Surrogate-model predictions for materials that may not exist (not simulated directly)

RbDyS2 [R-3m], (01-111) surface | ML-r²SCAN+rVV10 (remark: 4f levels left out) | E_vac − E_VBM 4.66 eV
Ca3ScHf2P6 [C2/m] | ML-DFT (r2SCAN) | bulk elastic modulus 84 GPa
Ca3 Co12 La2 Sb4 Sc6 Zn1(113) surface [No. 115] | ML-r²SCAN+rVV10 | work function φ 3.36 eV
InAs0.0625P0.9375/InP interface on InP(001) | ML-HSE06+SOC (remark: this method failed a lab check) | CBO (InP relative to InAs0.0625P0.9375) 0.03 eV
Ag3 Li1 S2 [No. 72] | ML-DFT (r2SCAN) | low-frequency dielectric constant 10.7
Te1 Zn1(110) surface [No. 221] | ML-RPBE | RPBE adsorption energy of H 0.74 eV
Cs2 Sc6 Te9 [No. 63] | ML-hybrid DFT (HSE06) | estimated E_gap 0.00 eV
GaAs/Cd0.8125Mg0.1875S interface on GaAs(110) | ML-HSE06+SOC (remark: this method failed a lab check) | CBO (Cd0.8125Mg0.1875S relative to GaAs) -0.37 eV